Rough figures, taken from calculations and perturbed at random

Compound & Space group & Case & Method & Remark & Result \\
\hline
wurtzite gallium nitride & P6$_{3}$mc, hexagonal & complex formed by substitutional Cd on the Ga site and substitutional Ca on the Ga site ($\mathrm{Cd_{Ga}}$–$\mathrm{Ca_{Ga}}$) & approximate HSE06 & - & association energy for $\mathrm{Ca_{Ga}}^{0}$ + $\mathrm{Cd_{Ga}}^{1-}$ → ($\mathrm{Ca_{Ga}}$-$\mathrm{Cd_{Ga}}$)$^{1-}$ (> 0 is attractive) 0.44 eV \\
monoclinic hafnium oxide & - & complex formed by a H interstitial defect and substitutional C on the O site ($\mathrm{H_{i}}$–$\mathrm{C_{O}}$) & approximate HSE06 & C_O–H_i(+5) may not be converged & trap level E$_{t}$ − E$_{v}$ (5+/3+) 1.74 eV \\